Estimated by a model fitted to DFT

| formula | symmetry | case | functional | remark | result |
|---|---|---|---|---|---|
| α-quartz SiO2 | P3221 | nearest-neighbour configuration of an interstitial N atom and Nb substituting for Si | ML-estimated HSE06 | shallow levels aren't counted | E(0/-1) − E_VBM 6.23 eV |
| α-Al2O3 | - | complex of Be in place of one Al atom and substitutional C on the O sublattice | surrogate HSE06 | shallow levels aren't counted | +3/+2 ionization level above the VBM 2.6 eV |